# Neural-network predictions for real and hypothetical materials

ML-r²SCAN+SOC run on Cr2MgSeO6 (Fm-3m) finished: conduction band spin splitting parameter αc = 0.0000 eV Å
ML-r²SCAN+SOC run on Ba3 Bi2 O12 Sc2 W1 (#165) finished: conduction band spin splitting parameter αc = 0.0000 eV Å